Rough figures, taken from calculations and perturbed at random

[approximate HSE06] rock-salt MgO, B_Mg-Ti_Mg complex (remark: B_Mg–Ti_Mg(-2) has rearranged away from the named sites; the host may rearrange around B_Mg–Ti_Mg(-2); some electrons of B_Mg–Ti_Mg(-2) may be the host's own; B_Mg–Ti_Mg(-3) can rearrange into a lower defect; B_Mg–Ti_Mg(-3) has rearranged away from the named sites; the host may rearrange around B_Mg–Ti_Mg(-3); some electrons of B_Mg–Ti_Mg(-3) may be the host's own; B_Mg–Ti_Mg can rearrange into a lower defect): thermodynamic charge transition level (-2/-3) from the valence band = 6.17 eV
[approximate HSE06] diamond cubic Si (Fd-3m), nearest-neighbour configuration of a vacant Si site and an interstitial H atom: transition level above valence band (0/-1) = 0.64 eV
[approximate HSE06] 2H-AlN, complex of the Li-on-Al substitution and one S atom in place of a host N atom at nearest-neighbour separation: +2/+1 ionization level above the VBM = 0.34 eV
[approximate HSE06] polar orthorhombic HfO2, Zr on Hf's site: location of ε(0/-1) above the valence band edge = 5.48 eV
[approximate HSE06] HfZrO4 (Pc), Ta on Hf's site next to a vacancy of Hf, an ordered alloy (remark: the host may rearrange around Ta_Hf–v_Hf(0)): E(0/-1) − E_VBM = 1.9 eV
[approximate HSE06] 2H-MoS2 (P63/mmc), nearest-neighbor pair of F at a S site and Cl at a S site (remark: Cl_S–F_S(+2) has its parts in two layers): +2/+1 ionization level above the VBM = 0.69 eV
[approximate HSE06] θ-Al2O3 (C2/m), nearest-neighbour pair of Mg at a site normally held by Al and a single N atom replacing O (remark: Mg_Al–N_O(+3) has rearranged away from the named sites; the host may rearrange around Mg_Al–N_O(+3)): position of the +3/+2 level above the VBM = 0.7 eV
[approximate HSE06] wurtzite GaN, complex of C on the Ga site and C on the Ga site: transition level above valence band (+1/0) = 2.94 eV
[approximate HSE06] wurtzite ZnO (P63mc), N on O's site next to S on O's site (remark: N_O–S_O(+4) may not be converged; N_O–S_O can rearrange into a lower defect): +4/+3 level relative to the VBM = 0.53 eV
[approximate HSE06] 4H-SiC, vacancy of Si next to interstitial H (remark: v_Si–H_i can rearrange into a lower defect): 0/-1 charge-state transition energy above the VBM = 1.58 eV
[approximate HSE06] cubic BN, S-on-N substitution immediately neighbouring a vacant N site (remark: S_N–v_N can rearrange into a lower defect; at or just beyond a band edge in HSE06): +3/+2 charge-state transition energy above the VBM = -0.07 eV